Formula; Space group; System; Theory; Result
C8H7FO3; C2, No. 5; -; ML-r2SCAN+rVV10; bulk elastic modulus 15 GPa
Sm2Al2C3; C2/m, No. 12; (31-1)-oriented surface; ML-DFT-r2SCAN; r²SCAN ΔE_ads(Cl) -2.5 eV